Learned estimates of DFT results for known or invented materials (not calculations).

When (GeO₂)₀.₇₆₅(B₂O₃)₀.₂₃₅ glass is calculated with ML-r²SCAN+rVV10 (remark: a learned potential made the glass), the Young's modulus of elasticity is 37.8 GPa.
When (Al₂O₃)₀.₅₂₃(Y₂O₃)₀.₂₉(SiO₂)₀.₁₃₁(P₂O₅)₀.₀₅₆ glass is calculated with ML-r²SCAN+rVV10 (remark: a learned potential made the glass), the Young's modulus of elasticity is 117 GPa.
When amorphous Zn64In31Sn5 oxide is calculated with ML-r²SCAN+rVV10 (remark: a learned potential made the glass), the Young's modulus of elasticity is 100 GPa.
We ran ML-r²SCAN+rVV10 on In₇Ge₄Te₈₉ glass (remark: a learned potential made the glass) and found that its Young's modulus of elasticity is 20.1 GPa.
When amorphous Si43Y29Ta28 oxynitride with 24% N is calculated with ML-r²SCAN+rVV10 (remark: a learned potential made the glass), the Young's modulus of elasticity is 108 GPa.
We ran ML-r²SCAN+rVV10 on amorphous S49Zn26Ga25 oxide (remark: a learned potential made the glass) and found that its Young's modulus of elasticity is 53 GPa.
We ran ML-r²SCAN+rVV10 on (BaO)₀.₄₅₅(TiO₂)₀.₂₇₅(MgO)₀.₂₁₂(Sc₂O₃)₀.₀₅₈ glass (remark: a learned potential made the glass) and found that its Young's modulus of elasticity is 65 GPa.
When amorphous Si69P27Zr4 oxynitride with 55% N is calculated with ML-r²SCAN+rVV10 (remark: a learned potential made the glass), the Young's modulus of elasticity is 158 GPa.